These calculated values have been blurred a little, so none is exact

silicon, first-neighbour pair formed by B on the Si sublattice and one Se atom in place of a host Si atom | approximate HSE06 | E_B (neutral) 1.09 eV
4H-SiC, complex of As at a Si site and Ga on the Si site | approximate HSE06 | binding energy (positive if they attract) (As_Si(+1) + Ga_Si(-1) → As_Si–Ga_Si(0)) 0.29 eV
β-Si3N4, O_N substitution next to silicon substituting for nitrogen | approximate HSE06 | complex binding energy with E_F at mid-gap -0.11 eV